Predictions of a model fitted to DFT for known or invented materials:

compound; space group; theory; F_vib(50 K) [meV/atom]
Ba2Cu2Te2Se; #12; ML-r²SCAN+rVV10; 16.4
SrCu3Ge4O12; Im-3; ML-r²SCAN+U; 71.4
Sr4Y6BiPO10; P21; ML-r2SCAN meta-GGA; 47.0
BaSbAsO6; #163; ML-r²SCAN+U; 72.0